{"compound": "ZrPd2Zn", "space_group": "Amm2", "method": "ML-r2SCAN", "smallest principal value of unscreened ħω_p [eV]": 3.18}
{"compound": "La2Zr4Sc3Ge", "space_group": "Pc", "method": "ML-r2SCAN", "smallest principal value of unscreened ħω_p [eV]": 1.51}
{"compound": "Zr3Ag4Si2", "space_group": "P-62m", "method": "ML-r2SCAN", "smallest principal value of unscreened ħω_p [eV]": 1.95}
{"compound": "LaNiPdGe2 (lanthanum nickel palladium germanide)", "space_group": "P4/nmm", "method": "ML-r2SCAN", "smallest principal value of unscreened ħω_p [eV]": 3.04}
{"compound": "Pd7SnTe2 (palladium tin telluride)", "space_group": "I4/mmm", "method": "ML-r2SCAN", "smallest principal value of unscreened ħω_p [eV]": 3.21}
{"compound": "Sc4Ga3Ge", "space_group": "Pmm2", "method": "ML-r2SCAN", "smallest principal value of unscreened ħω_p [eV]": 2.42}
{"compound": "Mg2O5Te5", "space_group": "Cmmm", "method": "ML-r2SCAN", "smallest principal value of unscreened ħω_p [eV]": 0.40}
{"compound": "Ca3RuCu2 intermetallic", "space_group": "P2/m", "method": "ML-r2SCAN", "smallest principal value of unscreened ħω_p [eV]": 2.63}
{"compound": "Ti10PtSn5", "space_group": "I422", "method": "ML-r2SCAN", "smallest principal value of unscreened ħω_p [eV]": 1.33}
{"compound": "Mg3Ru2RhGa3 intermetallic", "space_group": "P-62m", "method": "ML-r2SCAN", "smallest principal value of unscreened ħω_p [eV]": 3.88}
{"compound": "BaRuC3 (barium ruthenium carbide)", "space_group": "Cmcm", "method": "ML-r2SCAN", "smallest principal value of unscreened ħω_p [eV]": 1.45}
{"compound": "Fe9Pt11Au3Se (iron platinum gold selenide)", "space_group": "Cmmm", "method": "ML-r2SCAN", "smallest principal value of unscreened ħω_p [eV]": 3.35}
{"compound": "La3Al4Sn2 intermetallic", "space_group": "C2/m", "method": "ML-r2SCAN", "smallest principal value of unscreened ħω_p [eV]": 2.66}
{"compound": "SrLa2Zn intermetallic", "space_group": "P3m1", "method": "ML-r2SCAN", "smallest principal value of unscreened ħω_p [eV]": 1.64}
{"compound": "Ba3Y5Sc2Al4Pb3", "space_group": "P63/mmc", "method": "ML-r2SCAN", "smallest principal value of unscreened ħω_p [eV]": 1.25}
{"compound": "YZnInGe2", "space_group": "P3m1", "method": "ML-r2SCAN", "smallest principal value of unscreened ħω_p [eV]": 1.66}
{"compound": "AuFeGe6", "space_group": "I4/mmm", "method": "ML-r2SCAN", "smallest principal value of unscreened ħω_p [eV]": 3.23}
{"compound": "Au4Bi2HfNb3Sn2", "space_group": "C2/m", "method": "ML-r2SCAN", "smallest principal value of unscreened ħω_p [eV]": 1.63}
{"compound": "GdSc3Si2 (gadolinium scandium silicide)", "space_group": "P6/mmm", "method": "ML-r2SCAN", "smallest principal value of unscreened ħω_p [eV]": 2.03}
{"compound": "CoFeSi2VW", "space_group": "Imm2", "method": "ML-r2SCAN", "smallest principal value of unscreened ħω_p [eV]": 1.19}
{"compound": "La7Pd2Ge3 (lanthanum palladium germanide)", "space_group": "Cmmm", "method": "ML-r2SCAN", "smallest principal value of unscreened ħω_p [eV]": 1.58}
{"compound": "Hf14AlFe2C8 (hafnium aluminum iron carbide)", "space_group": "Cmme", "method": "ML-r2SCAN", "smallest principal value of unscreened ħω_p [eV]": 1.33}
{"compound": "MnBi2", "space_group": "Cmcm", "method": "ML-r2SCAN+rVV10", "smallest principal value of unscreened ħω_p [eV]": 4.12}
{"compound": "NiTiRh2 intermetallic", "space_group": "Cmcm", "method": "ML-r2SCAN", "smallest principal value of unscreened ħω_p [eV]": 3.73}
{"compound": "Co4F4N3Sc3", "space_group": "P-3m1", "method": "ML-r2SCAN", "smallest principal value of unscreened ħω_p [eV]": 0.10}
{"compound": "Ir3InSb2 (iridium indium antimonide)", "space_group": "Cmcm", "method": "ML-r2SCAN", "smallest principal value of unscreened ħω_p [eV]": 4.20}
{"compound": "S5Al2Zn6", "space_group": "R-3m", "method": "ML-r2SCAN", "smallest principal value of unscreened ħω_p [eV]": 0.69}
{"compound": "LuPt4B", "space_group": "P6/mmm", "method": "ML-r2SCAN", "smallest principal value of unscreened ħω_p [eV]": 3.76}
{"compound": "Ta12Sn", "space_group": "R-3m", "method": "ML-r2SCAN", "smallest principal value of unscreened ħω_p [eV]": 2.00}
{"compound": "Sc3Ti3CoTe2 (scandium titanium cobalt telluride)", "space_group": "P-62m", "method": "ML-r2SCAN", "smallest principal value of unscreened ħω_p [eV]": 1.48}
{"compound": "Mg5ZrIr6", "space_group": "Cmmm", "method": "ML-r2SCAN", "smallest principal value of unscreened ħω_p [eV]": 6.30}
{"compound": "Ca2MgPd3Ge4 (calcium magnesium palladium germanide)", "space_group": "P-4m2", "method": "ML-r2SCAN", "smallest principal value of unscreened ħω_p [eV]": 4.25}